Surrogate-model predictions for materials that may not exist

[ML-r²SCAN] MgNa2Sn3 (R3m, rhombohedral): rms Fermi velocity = 5.38 ×10⁵ m/s
[ML-r²SCAN] HfMoS2 (R3m, rhombohedral): rms Fermi velocity = 3.77 ×10⁵ m/s
[ML-r²SCAN+rVV10] Rb2NbI4H2 (C2/m, monoclinic): predicted least direct gap = 1.09 eV
[ML-r²SCAN] CuCd2SbS4 (Pmn21, orthorhombic): Young's modulus = 48.8 GPa
[ML-r²SCAN] La3Au6Ga5 (Immm): interband ε2 (0.5 eV) = 91
[ML-r²SCAN+rVV10] CsCe9Th13Pa2N3O45 (P4mm, tetragonal): predicted least direct gap = 1.49 eV
[ML-r²SCAN+rVV10 with HSE06 band edges] Hf5Te4(100)/Sr3BiN(110) interface (remark: this method failed a lab check): hole barrier = 0.07 eV
[ML-r²SCAN] GdSc6Al24W3 (Cmmm, orthorhombic): Curie Weiss temperature = 12 K